Machine-learning estimates, not calculations

Crystal & Space group & Case & Functional & Remark & Result \\
\hline
h-BN & - & one Sn atom in place of a host B atom and Be on the B sublattice side by side & surrogate HSE06 & shallow levels aren't counted & distance of the 0/-2 level below the conduction band 1.25 eV \\
θ-Al2O3 & - & Cd in place of one Al atom next to a vacant O site & estimated HSE06 & shallow levels aren't counted & ε(+1/-1) above the valence band maximum 3.55 eV \\
monoclinic HfO2 & - & substitutional Si on the O site next to the Re_Hf substitutional defect & ML-predicted HSE06 & shallow levels aren't counted & energy of the -1/-2 transition above the valence band top 4.46 eV \\
4H-SiC & P63mc & Cu on Si's site next to Sc on Si's site & estimated HSE06 & - & energy gain upon Cu_Si(-1) + Sc_Si(-1) → Cu_Si–Sc_Si(-2) -0.21 eV \\
wurtzite GaN & P63mc & Be at a site normally held by Ga paired with one W atom in place of a host Ga atom at nearest-neighbour distance & estimated HSE06 & shallow levels aren't counted & transition level above valence band (+2/+1) 1.7 eV \\
alpha-quartz SiO2 & P3221 & nearest-neighbour configuration of a single B atom replacing Si and the O interstitial & ML-HSE06 & - & binding energy of the 0 complex 1.99 eV \\
monoclinic ZrO2 & - & Ba on Zr's site next to Ca on Zr's site & ML-estimated HSE06 & - & binding energy of the pair in charge state -4 -0.45 eV \\
AlN & - & diffusing Ta interstitials in charge state 0, wurtzite & ML-predicted r2SCAN & - & migration barrier 1.51 eV \\